At the ML-r²SCAN+rVV10 level, a-Zr0.76H0.1N0.08Te0.06 (2.865 g/cc) (remark: a learned potential made the glass) shows a formation energy per atom (E_form) of -0.27 eV per atom.
At the ML-HSE06 + spin-orbit coupling level, the Ga0.4375In0.5625As/Al0.75Ga0.25As0.9375Sb0.0625 heterojunction grown on GaAs0.5Sb0.5(001) (remark: this method failed a lab check) shows a valence band offset of the first layer with respect to the second layer of 0.19 eV.
According to ML-r2SCAN, monoclinic Na4NiHf4O12 (C2/m) has a shear modulus G of 51 GPa.
According to ML-r2SCAN, the β-Ga2O3(-201)–RuB2 interface has an interfacial energy of 0.73 J/m2.